Estimates, from a fitted model

ML-estimated average volume per atom [Å³]
SrK4Ge3O9 16.95
AlSr3Na3P4 25.3
HfH6N2O10 10.13
SrCo4 15.67
Zn2TbAs2 20.9
La2Zn2O5 13.60
Ia-3 Cs3AlN2 27.3
SmSeF 19.26